Estimated by a model fitted to DFT

Formula; Theory; Remark; Result
Sn(100)/Ta₂C(0001) (anti-CdI2 structure) interface; ML-estimated r²SCAN+rVV10; this method has passed no lab check, and failed one on pairs that react; ideal work of separation (W_sep) 3.23 J/m^2
Y₂C(0001) [R3̄m]/HfS₃(001) [P2₁/m]; ML-estimated r²SCAN+rVV10; this method failed a lab check: work of separation; separation work 2.75 J/m^2
P-3m1 AgScSe2(0001) on P21/c Ag2SiS3(10-1); ML-estimated r²SCAN+rVV10; -; separation work 0.71 J/m^2
Ti₂AlN(0001) [P6₃/mmc]/Sr₃BiN(110) [Pm3̄m]; ML-estimated r²SCAN+rVV10; this method failed a lab check: work of separation; separation work 1.14 J/m^2
Sb(0001)/Al₂O₃(112̄0) (corundum structure) interface; ML-estimated r²SCAN+rVV10; this method failed a lab check: a work of adhesion's change between two substrates; ideal work of separation (W_sep) 0.33 J/m^2
Fm-3m LaBi(100) on R-3m MgAl2Se4(0001); ML-estimated r²SCAN+rVV10; this method failed a lab check: work of separation; separation work 0.26 J/m^2
Ba₃TiS₅(001) [I4/mcm]/CdSe(100) [F4̄3m]; ML-estimated r²SCAN+rVV10; -; separation work 0.99 J/m^2
TaNi₂(001) [I4/mmm]/Pt(110) [Fm3̄m]; ML-estimated r²SCAN+rVV10; -; separation work 4.99 J/m^2
CaAg(010) [Cmcm]/BeTe(110) [F4̄3m]; ML-estimated r²SCAN+rVV10; this method failed a lab check: work of separation; separation work 0.61 J/m^2
PtCoO₂(0001) [R3̄m]/AgYTe₂(101) [P4̄2₁m]; ML-estimated r²SCAN+rVV10; this method failed a lab check: work of separation; separation work 3.12 J/m^2
Pt₂Si(101) [I4/mmm]/AgGaSe₂(101) [I4̄2d]; ML-estimated r²SCAN+rVV10; this method failed a lab check: work of separation; separation work 1.24 J/m^2
LaZn₅(0001) [P6/mmm]/Rh(110) [Fm3̄m]; ML-estimated r²SCAN+rVV10; -; separation work 4.15 J/m^2
SrSn(001) [Cmcm]/AgScO₂(011̄2) [R3̄m]; ML-estimated r²SCAN+rVV10; this method failed a lab check: work of separation; separation work 0.85 J/m^2
Ti₂O₃(011̄2) [R3̄c]/HfB₂(112̄0) [P6/mmm]; ML-estimated r²SCAN+rVV10; -; separation work 2.6 J/m^2
VN(100) [Fm3̄m]/TaN(101̄0) [P6̄2m]; ML-estimated r²SCAN+rVV10; -; separation work 3.64 J/m^2
MgPd(110) [Pm3̄m]/CoPt(001) [P4/mmm]; ML-estimated r²SCAN+rVV10; -; separation work 3.49 J/m^2